Surrogate-model predictions

At the ML-estimated HSE06 level, the 1NN complex of an extra Fe atom between lattice sites with the Cr interstitial in diamond cubic Si (Fd-3m) shows a binding energy (Fermi level at the valence band's top) of 0.14 eV.
According to ML-HSE06, the I_O-In_Hf complex in m-HfO2 has an energy lowering upon pairing, I_O(+3) + In_Hf(-1) → I_O–In_Hf(+2) of 1.43 eV.
According to ML-predicted HSE06, Ga on B's site next to Re on B's site in bulk hexagonal BN has a neutral binding energy of 0.64 eV.
According to ML-predicted HSE06, the nearest-neighbour configuration of an extra K atom between lattice sites and the Be-on-Ga substitution in β-Ga2O3 has a pair binding energy at total charge 0 of 1.05 eV.